Estimated by a model fitted to DFT

Q: What does ML-HSE06 give for the first-neighbour pair formed by a single Be atom replacing Si and a single B atom replacing Si in 3C-SiC [F-43m] (remark: shallow levels aren't counted)?
A: The -2/-3 transition level relative to the CBM (downward) is 0.18 eV.

Task: estimate the estimated HSE06 result for Ag replacing an Al atom paired with Li substituting for Al in wurtzite AlN (remark: shallow levels aren't counted).
Answer: thermodynamic 0/-1 level above the valence band 1.33 eV